Estimates, from a fitted model

# ML-estimated enthalpy of formation [eV/atom]; ML-estimated melting point [K]
WK₂F₈: -2.92 590
W₆Ba: 0.16 2762
Rb₃LiW₂O₈: -2.35 1083
Ba₄Sb₃: -1.19 1615
FeLa2O4: -3.10 1990
Y₂CaO₄: -3.74 2431
Te4Co3: -0.19 1141
PrHCl₂ (P6₃/mmc): -2.08 999
Mg₂S: -1.06 1440
Rb₃SbS₃: -1.12 906
LiGaK2CO5: -2.12 1173
Al₁₁Yb₃: -0.31 1350
NdSi₂HgIr: -0.76 1677
NaGeNO: -1.25 1471
W₁₄Ni₃Ta₂Ce₃: -0.05 2192
SnCu₈S₆: -0.31 1231
CaO₆: -0.84 586
Mg₀.₇₈Li₀.₂₂: -0.05 801
PbV₄ (P6₃/mmc): 0.02 1585
Ce2Pb3Br6Cl6: -1.78 812
Pd₃Nb₅: -0.24 1907
Pt₃Ni₄: -0.09 1671
BiKF₄: -2.63 931
V2Cd2Te7: -0.34 961
PdEu: -0.76 1314
GdSeCl₇: -1.35 521
GdS₂: -1.96 1835
V₂S₅: -0.83 1072
Cd₅Pr: -0.28 1063
Eu₃Se₂: -1.88 1762
KIBr2O2 (Cmcm): -0.91 545
Sr3Ga3B3W2O18: -2.62 1494